Estimated by a model fitted to DFT

- cubic CdTe, Ni-on-Cd substitution next to an interstitial Co atom: ML-HSE06 energy gain upon Ni_Cd(0) + Co_i(+2) → Ni_Cd–Co_i(+2) 0.06 eV